All results below come from a machine-learned surrogate that estimates what the named method would give; none is a calculation or measurement. Some random noise has been added.

Applied to an interface holding 0.75 ML of C between AgMg(110) and IrO2(100) (rutile structure) (remark: this method has passed no lab check, and failed one on pairs that react), estimated r2SCAN+rVV10 gives the relaxed work of adhesion as about 3.02 J/m².
Estimated r2SCAN | a layer of Al(001) on a substrate of Mg-ended cubic perovskite-type KMgF3(001) with 2/3 ML of O sandwiched between them (remark: not checked against measurements) | work of adhesion (energy per area to part the interface into relaxed surfaces, leaving the impurity where the energy is lower) | 0.8 J/m2
The estimated r2SCAN+rVV10 relaxed work of separation (impurity left on the energetically preferred surface) for Au(111)/Ti-ended tetragonal perovskite-type PbTiO3(100) with an amount of B equivalent to 1/4 ML between film and substrate (remark: this method failed a lab check: a work of adhesion's change between two substrates) is 1.48 J/m2.
Within estimated r2SCAN+rVV10, the relaxed work of separation (impurity left on the energetically preferred surface) for Ag(111) deposited over 1.3e15 atoms/cm² of F on C49-type TiSi2(111) (remark: this method has passed no lab check, and failed one on pairs that react) comes to 0.8 J/m2.
In this work, the interfacial work of separation for the W(110)-on-rock salt-type ZrC(001) interface carrying 2.3 atoms of C per square nanometre (remark: this method has passed no lab check, and failed one on pairs that react) at the estimated r2SCAN+rVV10 level is 3.8 J/m².
Estimated r2SCAN+rVV10 predicts the separation energy per unit area (after relaxation, impurity kept on the side that minimizes the energy) for Sb(0001) on TiSi2(111) (C54 structure) with H impurities at 4.5e14 cm⁻² trapped beneath the film (remark: this method has passed no lab check, and failed one on pairs that react) to be about 0.57 J/m².
The relaxed interfacial work of separation for polar orthorhombic hafnia-type ZrO2(100) coated with Cd(0001), with 9.1 B atoms per square nanometre at the boundary (remark: not checked against measurements), according to estimated r2SCAN, is about 0.2 J/m2.
We consider the Ag(001)/ZrO2(-111) (baddeleyite structure) interface after the addition of 5.6 C atoms per square nanometre (remark: this method failed a lab check: a work of adhesion's change between two substrates), for which the estimated r2SCAN+rVV10 relaxed film-substrate work of separation is 0.98 J/m2.
Within the estimated r2SCAN+rVV10 approximation, the relaxed work of separation (cost per unit area of detaching the film, with the impurity on the more favourable face) for a film of Mo(110) on LaAlO3(10-14) (rhombohedral perovskite structure) with Ti impurities at 7.4e14 cm⁻² at the interface (remark: this method failed a lab check: a work of adhesion's change between two substrates) takes the value about 2.3 J/m².
Modelling Ta-ended aluminium diboride-type TaB2(0001) coated with Sn(100), with a sheet density of 1.0e15 O atoms per cm² at the boundary (remark: this method has passed no lab check, and failed one on pairs that react) with estimated r2SCAN+rVV10, one finds that the work of separation after relaxation is 0.5 J/m².
Note on Au(111) in contact with rock salt-type BaO(001) across an interface containing B at 0.60 monolayer coverage (remark: not checked against measurements): relaxed interfacial work of separation with estimated r2SCAN is 1.9 J/m².
For W(110) on rock salt-type MgO(001) with 3/4 ML of O trapped beneath the film (remark: not checked against measurements), estimated r2SCAN gives the interfacial work of separation (both surfaces relaxed, impurity retained by the one that binds it more strongly) as 0.4 J/m².
